These calculated values have been blurred a little, so none is exact

gallium monoarsenide (GaAs), substitutional sulfur on the arsenic site complexed with substitutional indium on the gallium site (S_As–In_Ga)
functional: approximate DFT-HSE06
E_b for In_Ga^{0} + S_As^{+} -> (In_Ga-S_As)^{+} (positive if bound): 0.26 eV

alpha-aluminum(III) oxide, substitutional germanium on the aluminum site complexed with substitutional carbon on the oxygen site (Ge_Al–C_O)
functional: approximate DFT-HSE06
remark: C_O–Ge_Al(+5) may not be converged; C_O(+4) may not be converged
E_b for C_O^{4+} + Ge_Al^{+} -> (C_O-Ge_Al)^{5+} (positive if bound): -1.6 eV

monoclinic HfO2 (P21/c), S on O's site next to interstitial Li
functional: approximate DFT-HSE06
remark: a level of S_O–Li_i may be missing
E_b for S_O^{2+} + Li_i^{+} -> (S_O-Li_i)^{3+} (positive if bound): -0.04 eV

beta-gallium sesquioxide (C2/m), substitutional silicon on the gallium site complexed with substitutional carbon on the oxygen site (Si_Ga–C_O)
functional: approximate DFT-HSE06
E_b for C_O^{0} + Si_Ga^{+} -> (C_O-Si_Ga)^{+} (positive if bound): -0.25 eV